orthorhombic Ti4BSn3 [Cmcm]
functional: ML-r2SCAN
bulk modulus: 109 GPa